A fitted model's guesses for materials that may not exist (not first-principles results)

Compound & Space group & Case & Method & Remark & Result \\
\hline
PdNb & P4/mmm, #123 & - & ML-r2SCAN, from the Fermi surface & - & mean intraband plasma frequency 6.89 eV \\
Sn(100) contact to ML ZrNCl & - & - & ML-r2SCAN+rVV10 with HSE06 band edges & this method failed a lab check & n-type SBH 0.19 eV \\
BiZnTi4 & Cmmm, #65 & (110) surface plane & ML-r2SCAN+rVV10 & - & surface energy 1.50 J m⁻² \\
AlAsP (P content 25%)/GaAsP (P content 12.5%) heterostructure on GaAs0.5P0.5(110) & - & - & ML-HSE06+SOC & this method failed a lab check & electron barrier from AlAs0.75P0.25 into GaAs0.875P0.125 0.37 eV \\